A fitted model's guesses (not simulated directly).

a-Lu$_{0.59}$Si$_{0.38}$Mg$_{0.03}$O$_x$N$_y$ (N/(N+O) = 0.4)
functional: ML-hybrid DFT (HSE06)
remark: a learned potential made the glass
predicted E$_g$ including tail states: 3.86 eV

a-Si$_{0.51}$Y$_{0.36}$Ta$_{0.13}$O$_x$N$_y$ (N/(N+O) = 0.05)
functional: ML-DFT (r2SCAN)
remark: a learned potential made the glass
predicted E$_g$ including tail states: 3.82 eV

a-SiO$_2$-MgO (26 mol% MgO, balance SiO$_2$)
functional: ML-hybrid DFT (HSE06)
remark: a learned potential made the glass
predicted E$_g$ including tail states: 5.58 eV

a-La$_{0.54}$Si$_{0.31}$Y$_{0.12}$Ti$_{0.03}$O$_x$N$_y$ (N/(N+O) = 0.31)
functional: ML-hybrid DFT (HSE06)
remark: a learned potential made the glass
predicted E$_g$ including tail states: 3.80 eV

a-Ga$_{0.25}$Te$_{0.75}$
functional: ML-r2SCAN+D3
remark: a learned potential made the glass
predicted E$_{gap}$ (excl. tail states): 1.00 eV

a-Ge$_{0.7}$Y$_{0.18}$Al$_{0.12}$O$_x$N$_y$ (N/(N+O) = 0.31)
functional: ML-hybrid DFT (HSE06)
remark: a learned potential made the glass
predicted E$_g$ including tail states: 3.78 eV

amorphous Se80La20 oxynitride with 12% N
functional: ML-DFT (r2SCAN)
remark: a learned potential made the glass
predicted E$_g$ including tail states: 2.79 eV

a-Y$_{0.57}$Si$_{0.39}$La$_{0.04}$O$_x$N$_y$ (N/(N+O) = 0.4)
functional: ML-hybrid DFT (HSE06)
remark: a learned potential made the glass
predicted E$_g$ including tail states: 3.98 eV

a-As$_{22}$Ge$_7$S$_{57}$Sb$_{14}$
functional: ML-hybrid DFT (HSE06)
remark: a learned potential made the glass
predicted E$_{gap}$ (excl. tail states): 2.58 eV

a-Sc$_{0.45}$Sr$_{0.42}$Si$_{0.13}$O$_x$N$_y$ (N/(N+O) = 0.4)
functional: ML-DFT (r2SCAN)
remark: a learned potential made the glass
predicted E$_g$ including tail states: 2.40 eV

amorphous Si31Ga25S44
functional: ML-hybrid DFT (HSE06)
remark: a learned potential made the glass
predicted E$_{gap}$ (excl. tail states): 2.37 eV

amorphous Al42Si30La28 oxide
functional: ML-DFT (r2SCAN)
remark: a learned potential made the glass
predicted E$_g$ including tail states: 4.34 eV